Machine-learning estimates for materials that may not exist (not first-principles results).

formula	symmetry	case	functional	energy to exchange two nearby atoms [eV]
V2NiIr5	I4/mmm	Ni and Ir on each other's sites, charge: 0	ML-DFT-r2SCAN	-0.06
rhombohedral InY3O6	R-3	pair of In_Y and Y_In antisite defects, charge: 0	ML-DFT-r2SCAN	0.55
tetragonal Ga3Ni	I4/mmm	pair of Ga_Ni and Ni_Ga antisite defects, charge: 0	ML-DFT-r2SCAN	1.25
Li6WO6	R-3m	Li and W on each other's sites, charge: 0	ML-DFT-r2SCAN	3.75
orthorhombic AlGa2Ca8	Immm	pair of Ca_Ga and Ga_Ca antisite defects, charge: 0	ML-DFT-r2SCAN	2.11
orthorhombic LiGe3N4	Imm2	pair of N_Ge and Ge_N antisite defects, charge: 0	ML-DFT-r2SCAN	7.01
monoclinic VTl4F7	C2/m	V–Tl exchange defect, charge: 0	ML-r²SCAN+U	2.06
monoclinic WRh3Zr5Hf3	Cc	pair of Zr_W and W_Zr antisite defects, charge: 0	ML-DFT-r2SCAN	0.73
B3 AlSb	-	pair of Al_Sb and Sb_Al antisite defects, charge: 0	ML-r²SCAN+rVV10	2.85
Mn3SiC	Pm-3m	Si and Mn on each other's sites, charge: 0	ML-DFT-r2SCAN	2.30
W28Tc4Si7	Pmm2	Si and W on each other's sites, charge: 0	ML-DFT-r2SCAN	0.22
monoclinic Ta5ScC2O8	P21/c	pair of Ta_Sc and Sc_Ta antisite defects, charge: 0	ML-DFT-r2SCAN	0.35